Estimated by a model fitted to DFT

* P4/mbm Nb3Si2(110) on P-6m2 GaSe(0001): ML-predicted r2SCAN+rVV10 (remark: this method failed a lab check: work of separation) work of separation 1.21 J/m²
* NiAs-type RhTe(10-10)/triclinic Ca$_{2}$V$_{2}$O$_{7}$(001) junction: ML-predicted r2SCAN+rVV10 (remark: this method failed a lab check: work of separation) work of separation 0.31 J/m²
* cubic ScNiBi(110)/tetragonal Ba$_{2}$ZnN$_{2}$(110) junction: ML-predicted r2SCAN+rVV10 work of separation 1.32 J/m²
* C2/m TaTe2(20-1) on I4/mmm In(001): ML-predicted r2SCAN+rVV10 work of separation 0.61 J/m²
* hexagonal Dy(10-10)/rhombohedral Sr$_{3}$P$_{2}$O$_{8}$(01-12) junction: ML-predicted r2SCAN+rVV10 (remark: this method failed a lab check: work of separation) work of separation 1.49 J/m²
* cubic ScAl$_{3}$(100)/cubic LuNiSb(100) junction: ML-predicted r2SCAN+rVV10 (remark: this method failed a lab check: work of separation) work of separation 2.52 J/m²
* hexagonal Cr$_{2}$AlC(10-10)/hexagonal AuSn(0001) junction: ML-predicted r2SCAN+rVV10 work of separation 1.85 J/m²
* hexagonal GaN(10-10)/wurtz-stannite AgCd$_{2}$GaS$_{4}$(110) junction: ML-predicted r2SCAN+rVV10 work of separation 0.89 J/m²
* orthorhombic V$_{2}$B$_{3}$(010)/bcc Cr(111) junction: ML-predicted r2SCAN+rVV10 work of separation 5.3 J/m²
* tetragonal RbN$_{3}$(100)/cubic HfO$_{2}$(111) junction: ML-predicted r2SCAN+rVV10 work of separation 0.56 J/m²
* orthorhombic Sr$_{2}$Sn(100)/orthorhombic MgSiN$_{2}$(010) junction: ML-predicted r2SCAN+rVV10 work of separation 1.11 J/m²
* hexagonal Nb$_{3}$Se$_{4}$(10-10)/tetragonal Nb$_{5}$Ge$_{3}$(110) junction: ML-predicted r2SCAN+rVV10 work of separation 2.1 J/m²
* tetragonal Ga$_{2}$AsP(100) [zincblende (110)]/tetragonal LaCuOS(001) junction: ML-predicted r2SCAN+rVV10 work of separation 1.01 J/m²
* tetragonal Ba$_{2}$ZnN$_{2}$(101)/β-TeO$_{3}$(11-20) junction: ML-predicted r2SCAN+rVV10 work of separation 1.65 J/m²
* cubic ZrB$_{12}$(111)/tetragonal TiAl$_{3}$(001) junction: ML-predicted r2SCAN+rVV10 work of separation 5.31 J/m²
* fcc Cu(111)/tetragonal MnIr(112) junction: ML-predicted r2SCAN+rVV10 work of separation 3.36 J/m²